# Output of a DFT surrogate (not simulated directly)

At the ML-r²SCAN level, La$_{0.63}$Hf$_{0.37}$O$_{1.69}$ glass (remark: a learned potential made the glass) shows an ε(0) of 23.5.
According to ML-r²SCAN, Hf$_{0.59}$Sr$_{0.36}$Al$_{0.05}$O$_{1.62}$ glass (remark: a learned potential made the glass) has an ε(0) of 15.4.